Estimated by a model fitted to DFT

ML-DFT-HSE06 gives the La_Ga-V_Ga complex in zincblende gallium(III) arsenide in F-43m a binding energy Eb (neutral defects, > 0 is attractive) of 0.66 eV.
ML-DFT-HSE06 gives the As_Hf-S_O complex in monoclinic hafnia in P21/c a binding energy Eb (As_Hf⁺¹ + S_O⁺⁴ -> (As_Hf-S_O)⁺⁵, > 0 is attractive) of 0.8 eV.
ML-predicted DFT-HSE06 predicts that the Re_B-Ta_B complex in hexagonal boron nitride has a binding energy Eb (Re_B⁻¹ + Ta_B⁰ -> (Re_B-Ta_B)⁻¹, > 0 is attractive) of 1.94 eV.
estimated DFT-HSE06 gives the Ag_Y-Si_Y complex in bixbyite yttria a binding energy Eb (Ag_Y⁻² + Si_Y⁻¹ -> (Ag_Y-Si_Y)⁻³, > 0 is attractive) of 0.13 eV.
surrogate DFT-HSE06 gives the Ca_La-Ge_La complex in A-type lanthana a binding energy Eb (neutral defects, > 0 is attractive) of 3.7 eV.
surrogate DFT-HSE06 gives Be on Si's site next to Na on Si's site in alpha-quartz SiO2 in P3221 a binding energy Eb (Be_Si⁻² + Na_Si⁻² -> (Be_Si-Na_Si)⁻⁴, > 0 is attractive) of -1.44 eV.
surrogate DFT-HSE06 predicts that the Sr_In-O_i complex in InGaZnO4 (IGZO) in P2/m (an ordered alloy) has a binding energy Eb (neutral defects, > 0 is attractive) of 1.22 eV.
ML-DFT-HSE06 gives C on N's site next to Mo on Ga's site in wurtzite GaN in P63mc a binding energy Eb (C_N⁻¹ + Mo_Ga⁺² -> (C_N-Mo_Ga)⁺¹, > 0 is attractive) of 1.67 eV.
ML-DFT-HSE06 predicts that the C_S-Si_S complex in 2H-tungsten disulphide in P63/mmc has a binding energy Eb (p-type limit, EF = Ev, > 0 is attractive) of 1.35 eV.
ML-DFT-HSE06 predicts that the Al_Mo-C_S complex in molybdenite (molybdenum disulphide) in P63/mmc has a binding energy Eb (neutral defects, > 0 is attractive) of 0.61 eV.
surrogate DFT-HSE06 predicts that the Li_Ga-Na_Ga complex in monoclinic gallium(III) oxide has a binding energy Eb (EF = Ev + Eg/2, > 0 is attractive) of -0.25 eV.
ML-DFT-HSE06 predicts that the Ag_Zn-Mn_Zn complex in zincblende zinc sulphide in F-43m has a binding energy Eb (Ag_Zn⁻¹ + Mn_Zn⁺¹ -> (Ag_Zn-Mn_Zn)⁰, > 0 is attractive) of 0.55 eV.
estimated DFT-HSE06 predicts that the Be_Si-Bi_C complex in 4H-silicon carbide in P63mc has a binding energy Eb (Be_Si⁰ + Bi_C⁺² -> (Be_Si-Bi_C)⁺², > 0 is attractive) of 3.04 eV.
ML-DFT-HSE06 gives the W_Al-H_i complex in corundum (aluminum oxide) a binding energy Eb (W_Al⁺¹ + H_i⁻¹ -> (W_Al-H_i)⁰, > 0 is attractive) of 2.24 eV.
ML-estimated DFT-HSE06 gives the F_i-Si_i complex in silicon-I a binding energy Eb (n-type limit, EF = Ec, > 0 is attractive) of 1.61 eV.
surrogate DFT-HSE06 predicts that Nb on Al's site next to interstitial C in rhombohedral LaAlO3 in R-3c has a binding energy Eb (Nb_Al⁺² + C_i⁰ -> (Nb_Al-C_i)⁺², > 0 is attractive) of 0.71 eV.